Machine-learning estimates, not calculations

When a complex of the F interstitial and the O interstitial in wurtzite gallium mononitride is calculated with surrogate HSE06 hybrid DFT (remark: shallow levels aren't counted), the transition level above valence band (-1/-3) is 3.17 eV.

We ran ML-predicted HSE06 hybrid DFT on a complex of a B atom occupying a Hf lattice site and a Hf-on-O antisite defect in monoclinic hafnium(IV) oxide in P2_1/c (remark: shallow levels aren't counted) and found that its transition level above valence band (+5/+3) is 2.29 eV.